Surrogate-model predictions

| Formula | Theory | Remark | Work of separation [J/m²] |
|---|---|---|---|
| cubic lanthanum monosulfide (100) on a cubic yttrium hexaboride (111) substrate | ML-estimated r2SCAN+rVV10 | - | 1.14 |
| hexagonal cobalt(0001) on a cubic rhodium(111) substrate | ML-estimated r2SCAN+rVV10 | - | 4.59 |
| hexagonal Pt₂Ge(112̄1) on a trigonal discandium carbide (0001) substrate | ML-estimated r2SCAN+rVV10 | - | 4.08 |
| tungsten(100) (Im3̄m) on a tetragonal Ca₄Sb₂O(001) substrate | ML-estimated r2SCAN+rVV10 | this method failed a lab check: work of separation | 1.68 |
| Pnma Ni2Ge(101) on Fm-3m BaS(100) | ML-estimated r2SCAN+rVV10 | this method failed a lab check: work of separation | 1.19 |
| hexagonal rhenium(0001) on a trigonal praseodymium oxysulfide (011̄1) substrate | ML-estimated r2SCAN+rVV10 | this method failed a lab check: work of separation | 1.49 |
| cubic TiRe(100) on a hexagonal LaGa₂(101̄1) substrate | ML-estimated r2SCAN+rVV10 | - | 3.55 |
| tetragonal FeNi(100) on an orthorhombic platinum digermanide (010) substrate | ML-estimated r2SCAN+rVV10 | - | 2.88 |
| hexagonal chromium aluminum carbide (0001) on an orthorhombic AlO₂H(100) substrate | ML-estimated r2SCAN+rVV10 | this method failed a lab check: work of separation | 0.78 |
| cubic LaPd₃(100) on a hexagonal Y₅Ge₃(101̄0) substrate | ML-estimated r2SCAN+rVV10 | - | 3.48 |
| tetragonal diplatinum silicide (101) on a monoclinic strontium dialuminate (100) substrate | ML-estimated r2SCAN+rVV10 | this method failed a lab check: work of separation | 0.76 |
| tetragonal pentatungsten trisilicide (110) on a cubic LiAlSi(110) substrate | ML-estimated r2SCAN+rVV10 | this method failed a lab check: work of separation | 2.88 |
| P-3m1 CaMg2As2(0001) on R-3m Th3N4(0001) | ML-estimated r2SCAN+rVV10 | - | 1.05 |
| tetragonal potassium tetrachloropalladate(II) (201) on a cubic cadmium sulfide (110) substrate | ML-estimated r2SCAN+rVV10 | - | 0.31 |
| Fm-3m Cu(110) on P-62m Pd2Si(10-10) | ML-estimated r2SCAN+rVV10 | - | 3.34 |
| tetragonal PdHg(101) on an orthorhombic copper diselenide (101) substrate | ML-estimated r2SCAN+rVV10 | - | 0.99 |